Machine-learning estimates, not calculations

crystal  method  remark  ideal work of separation (W_sep) [J/m²]
P63/mmc Ti3Al(20-21) on P63/mmc Cd(10-10)  estimated r2SCAN+rVV10  -  2.51
Pm-3m ZrIr3(100) on Pm-3m ScF3(100)  estimated r2SCAN+rVV10  this method failed a lab check: work of separation  0.96
Zn₂V₂O₇(110) on top of TiO₂(101) [I4₁/amd]  estimated r2SCAN+rVV10  -  0.97
Sc₂Se₃(001) on top of CuGaSe₂(110)  estimated r2SCAN+rVV10  -  1.02
Fd-3m LuIr2(110) on Pm-3m TmIn3(110)  estimated r2SCAN+rVV10  -  3.43
Ta₅N₆(0001) on top of RbLaS₂(0001)  estimated r2SCAN+rVV10  this method failed a lab check: work of separation  0.23
TbN(100) on top of CsPbCl₃(100)  estimated r2SCAN+rVV10  -  0.69
Al(111) on top of Rb₂TeCl₆(111)  estimated r2SCAN+rVV10  this method failed a lab check: work of separation  0.73
MgF₂(101) on top of PbO(100)  estimated r2SCAN+rVV10  -  0.26
Ti₂O(101̄0) on top of Na₃P(101̄0)  estimated r2SCAN+rVV10  this method failed a lab check: work of separation  1.48
Os(0001) on top of RbTmS₂(101̄1)  estimated r2SCAN+rVV10  this method failed a lab check: work of separation  1.24
Pm-3m NdZn(100) on I-42m Cu2ZnGeS4(001)  estimated r2SCAN+rVV10  this method failed a lab check: work of separation  2.72